Formula	Symmetry	Functional	Remark	Result
MnVTi3O12	P2	ML-HSE06	-	predicted energy band gap 2.01 eV
HfH2(101) [I4/mmm] grown on BaTiF6(11-20) [R-3m]	-	ML-r2SCAN+rVV10	this method failed a lab check	work of separation 0.70 J/m^2
Au6Ir5Pd	Immm	ML-r²SCAN	-	ΔEf 0.20 eV per atom
AlAs1−xSbx (x = 0.125)/Al0.0625Ga0.9375As0.8125P0.1875 heterostructure, strained to GaP (110)	-	ML-HSE06 + spin-orbit coupling	this method failed a lab check	Ec(Al0.0625Ga0.9375As0.8125P0.1875) - Ec(AlAs0.875Sb0.125) 0.60 eV